| compound | space group | functional | maximum Drude plasma frequency [eV] |
|---|---|---|---|
| Sr6NiIr2Rh | Amm2 | ML-DFT-r2SCAN | 2.79 |
| La2MgGaSn4 | #176 | ML-DFT-r2SCAN | 3.95 |
| DyPtSn | #62 | ML-DFT-r2SCAN | 4.78 |
| SrIr4In3 | #123 | ML-DFT-r2SCAN | 4.75 |
| Zr4BBr6 | #55 | ML-r2SCAN+rVV10 | 2.75 |
| ordered Sr2As0.5P0.5 | #15 | ML-DFT-r2SCAN | 1.69 |
| Mg2Zr2Ti8SiN10 | #81 | ML-DFT-r2SCAN | 3.66 |
| Fe3Ba4 | #139 | ML-DFT-r2SCAN | 1.99 |